Predictions of a model fitted to DFT for possibly hypothetical materials (not first-principles results).

1. tetragonal Ba2Co6MgB (P4/mmm): ML-DFT-r2SCAN permittivity at 633 nm (ε2) 17.9